Machine-learning estimates for known or invented materials (not simulated directly):

Ba6MnCoO8 in P-4
functional: ML-r²SCAN+U
hole effective mass along the c axis: 5.5 m0

SrUSi₂O₈ in Cmcm
functional: ML-r²SCAN
hole effective mass along the c axis: 5.1 m0

Sc₂SeS₂ in C2/m
functional: ML-r²SCAN
hole effective mass along the c axis: 0.59 m0

Rb₃Si₃Ag₆Sb₃S₁₆ in C222₁
functional: ML-r²SCAN+rVV10
hole effective mass along the c axis: 1.09 m0

Sr2MgSb2 in C2/m
functional: ML-r²SCAN+rVV10
hole effective mass along the c axis: 0.37 m0

PbCdF6 in R-3
functional: ML-r²SCAN
hole effective mass along the c axis: 2.76 m0

Tb₄Np₃In₆Ga₃Br₂₄ in P-1
functional: ML-r²SCAN+rVV10
hole effective mass along the c axis: 6.9 m0

Mg₂AsN₃ in P2/c
functional: ML-r²SCAN
hole effective mass along the c axis: 1.09 m0

V₈Ag₄As₃P₉O₄₈ in Cm
functional: ML-r²SCAN+U
hole effective mass along the c axis: 11.4 m0

NaInF₃ in C2/m
functional: ML-r²SCAN
hole effective mass along the c axis: 1.41 m0

GeGa2Se4 in I-4
functional: ML-r²SCAN+rVV10
hole effective mass along the c axis: 1.48 m0

Rb₂Pt₃Te₄ in Fmmm
functional: ML-r²SCAN+rVV10
hole effective mass along the c axis: 0.96 m0